Machine-learning estimates, not calculations

ThTe(100) (Pm-3m)/CuInSe2(101) (I-42d) by ML-estimated r2SCAN+rVV10 (remark: this method failed a lab check: work of separation) → interfacial work of separation 2.98 J/m^2
GaAs(111)A (F-43m)/CeO2(111) (Fm-3m) by ML-estimated r2SCAN+rVV10 → interfacial work of separation 1.45 J/m^2
Tm2O2S(0001) (P-3m1)/SrSe(100) (Fm-3m) by ML-estimated r2SCAN+rVV10 → interfacial work of separation 0.56 J/m^2
Ag(001) on MoB(112) (α-MoB structure) by ML-estimated r2SCAN+rVV10 (remark: this method has passed no lab check, and failed one on pairs that react) → interfacial work of separation 2.32 J/m^2
YMg(110) (Pm-3m)/SnO2(100) (P4_2/mnm) by ML-estimated r2SCAN+rVV10 (remark: this method failed a lab check: work of separation) → interfacial work of separation 4.92 J/m^2
Fm-3m VN(100) on I4/mmm SnF4(001) by ML-estimated r2SCAN+rVV10 (remark: this method failed a lab check: work of separation) → interfacial work of separation 0.89 J/m^2
W(111) (Im-3m)/Sc2O2S(0001) (P6_3/mmc) by ML-estimated r2SCAN+rVV10 (remark: this method failed a lab check: work of separation) → interfacial work of separation 1.47 J/m^2
CuAl(11-2) (C2/m)/InAs(110) (F-43m) by ML-estimated r2SCAN+rVV10 (remark: this method failed a lab check: work of separation) → interfacial work of separation 1.43 J/m^2